Formula, Symmetry, Theory, Estimated band gap [eV]
InZn36Mg2PtTe40, Pm, ML-hybrid DFT (HSE06), 0.71